# ML estimates for known or invented materials (not calculations)

We ran ML-r2SCAN+rVV10 on HgAgAl<sub>5</sub>Se<sub>9</sub>S<sub>3</sub> (P2) and found that its elastic stiffness C66 is 18 GPa. When NbLi<sub>5</sub>O<sub>5</sub> (C2/c) is calculated with ML-r2SCAN, the elastic stiffness C66 is 50 GPa. We ran ML-r2SCAN on V6WAl (Cmmm) and found that its elastic stiffness C66 is 59 GPa. We ran ML-r2SCAN on La<sub>2</sub>Ba<sub>3</sub>O<sub>7</sub> (I4/mmm) and found that its elastic stiffness C66 is 36 GPa.